Machine-learning estimates, not calculations

the Pnma PtSi (100)/Fm-3m SnF3 (111) interface was studied in ML-r2SCAN+rVV10 (remark: this method failed a lab check: work of separation), where its separation work equals 1.08 J m⁻².

Tl (0001) on top of La-terminated La2SiO5 (010) was studied in ML-r2SCAN+rVV10 (remark: this method failed a lab check: a work of adhesion's change between two substrates), where its ideal work of separation (W_sep) equals 0.56 J m⁻².

the Pnma IrSi (010)/P63/mmc Cr2AlC (0001) interface was studied in ML-r2SCAN+rVV10, where its separation work equals 4.48 J m⁻².

the Fd-3m YPt2 (110)/P42/mnm MgF2 (100) interface was studied in ML-r2SCAN+rVV10 (remark: this method failed a lab check: work of separation), where its separation work equals 1.01 J m⁻².

the Fm-3m RbBr (100)/P-4m2 CdZnTe2 (100) [zincblende (110)] interface was studied in ML-r2SCAN+rVV10, where its separation work equals 0.19 J m⁻².

Within ML-r2SCAN+rVV10, the Im-3m Ta (110)/I41/a BaWO4 (101) interface (remark: this method failed a lab check: work of separation) is found to have a separation work of 0.84 J m⁻².

the Cmcm CrB (021)/I4/mcm Ta2Ni (110) interface was studied in ML-r2SCAN+rVV10, where its separation work equals 7.14 J m⁻².

Within ML-r2SCAN+rVV10, the P4/mbm Nb3Si2 (110)/Pnma Ca3SiO (100) interface (remark: this method failed a lab check: work of separation) is found to have a separation work of 2.01 J m⁻².

Within ML-r2SCAN+rVV10, the Fm-3m LaSe (100)/C2/m Ni3Sn4 (100) interface is found to have a separation work of 1.9 J m⁻².

the Fm-3m Ag (100)/Cmcm TaB (111) interface was studied in ML-r2SCAN+rVV10, where its separation work equals 2.73 J m⁻².

Within ML-r2SCAN+rVV10, the Pnma ZrPtGe (001)/P-3m1 SrMg2As2 (10-11) interface (remark: this method failed a lab check: work of separation) is found to have a separation work of 1.47 J m⁻².

the P63/mmc Sm (0001)/Fm-3m PbSe (111) interface was studied in ML-r2SCAN+rVV10 (remark: this method failed a lab check: work of separation), where its separation work equals 1.89 J m⁻².

Within ML-r2SCAN+rVV10, the F-43m VFeSb (110)/I-42d CuGaS2 (101) interface is found to have a separation work of 1.8 J m⁻².

Within ML-r2SCAN+rVV10, Ce(111) on Sr-ended SrVO3(001) (cubic perovskite structure) (remark: this method has passed no lab check, and failed one on pairs that react) is found to have an ideal work of separation (W_sep) of 1.53 J m⁻².

the Immm Ti3B4 (001)/Pnma PdGe (101) interface was studied in ML-r2SCAN+rVV10, where its separation work equals 3.24 J m⁻².

P-6m2 WN(0001) on I-42d SiO2(101) was studied in ML-r2SCAN+rVV10 (remark: this method failed a lab check: work of separation), where its separation work equals 2.71 J m⁻².

R-3 CaMgC2O6(10-14) on Immm Na2PtO2(001) was studied in ML-r2SCAN+rVV10, where its separation work equals 0.58 J m⁻².

Within ML-r2SCAN+rVV10, P6/mmm HfB2(0001) on Pnma SrCaSi(001) (remark: this method failed a lab check: work of separation) is found to have a separation work of 2.21 J m⁻².

Within ML-r2SCAN+rVV10, the Pm-3m RuAl (111)/P63/mmc TaS2 (0001) interface is found to have a separation work of 2.23 J m⁻².

Within ML-r2SCAN+rVV10, Fd-3m LaRh2(111) on R-3 NaBiO3(0001) (remark: this method failed a lab check: work of separation) is found to have a separation work of 4.26 J m⁻².

Within ML-r2SCAN+rVV10, Fe(110) on O-ended PtCoO2(01−11) (delafossite structure) (remark: this method has passed no lab check, and failed one on pairs that react) is found to have an ideal work of separation (W_sep) of 3.21 J m⁻².

the P63/mmc PdTe (0001)/P-3m1 PdTe2 (0001) interface was studied in ML-r2SCAN+rVV10, where its separation work equals 1.81 J m⁻².

Within ML-r2SCAN+rVV10, Cmc21 WP2(010) on I41/amd ThSiO4(110) (remark: this method failed a lab check: work of separation) is found to have a separation work of 1 J m⁻².

Fm-3m PtSn2(110) on F-43m GaN(110) was studied in ML-r2SCAN+rVV10 (remark: this method failed a lab check: work of separation), where its separation work equals 1.49 J m⁻².